Predictions of a model fitted to DFT for possibly hypothetical materials (not calculations).

Calculations on a hydrogen interstitial defect in Y6O8(O2) in C2/m, #12 with ML-r²SCAN with HSE06 band edges (remark: further charges may be stable) yield an ε(+/0) − E_v of 3.11 eV.
Calculations on a (10-10) slab of CuThF6 in P-31c, #163 (from the bulk band edges) with ML-r2SCAN yield an ionization energy of 7.24 eV.
With ML-HSE06, we obtain for Na2YSe2O6 in C2/m, #12 an estimated energy band gap of 0.28 eV.
Calculations on a-Te-Se (21 at.% Se, balance Te) with ML-r²SCAN+D3 (remark: a learned potential made the glass) yield an estimated band gap E_g excluding band-tail states of 0.87 eV.
With ML-r2SCAN, we obtain for a (012) slab of Sc3Rh11 in Immm, #71 a surface energy γ of 2.11 J/m².
Calculations on the β-Al1.25In0.25Ga0.5O3–β-Al0.75In0.5Ga0.75O3 heterointerface, coherently strained to (−201)-oriented β-Al0.5Ga1.5O3 with an ML model of a dielectric-dependent hybrid+SOC (remark: this method failed a lab check) yield a valence band step from the second layer to the first layer of -0.44 eV.
Calculations on the (010) surface of Cs3RbCl4 in Cmmm with ML-r²SCAN+rVV10 yield an ionization energy of 5.95 eV.
With ML-HSE06, we obtain for Ca2Sc2O5 in Cmcm, #63 an estimated energy band gap of 4.87 eV.
With ML-r²SCAN+rVV10, we obtain for P4/mmm TiAlN2(110) [rock salt (100)] on P-3m1 CaMg2N2(0001) (remark: this method failed a lab check) a separation work of 1.53 J/m².
With ML-r2SCAN, we obtain for amorphous Fe-Ta-B alloy (28 at.% Ta and 5 at.% B, balance Fe) (remark: a learned potential made the glass; the modulus is about 15% above a fully relaxed glass's) a modulus of elasticity in tension of 153 GPa.
With ML-HSE06, we obtain for CsZnScTe3 in Cmcm, #63 an estimated energy band gap of 1.66 eV.
With ML-r2SCAN, we obtain for a film of cobalt distannide on beryllium telluride (110) an interfacial energy γ of 0.67 J/m².
With ML-r²SCAN+rVV10, we obtain for a lead (111) coating on Pd-ended PdCoO2 (0001) (delafossite structure) (remark: this method failed a lab check) an ideal work of separation (W_sep) of 3.20 J/m².
Calculations on amorphous titanium aluminum silicon oxide (Ti0.62Al0.25Si0.13O1.875) with ML-r²SCAN with HSE06's shift (remark: a learned potential made the glass; this method failed a lab check) yield an estimated Tauc band gap of 4.17 eV.
With ML-r2SCAN, we obtain for L12 NbIr3 an estimated energy band gap of 0.00 eV.
With ML-r²SCAN+rVV10, we obtain for a-Se-Te-Sb-Ge (28 at.% Te, 15 at.% Sb and 9 at.% Ge, balance Se) (remark: a learned potential made the glass) a formation energy relative to the pure elements of -0.07 eV per atom.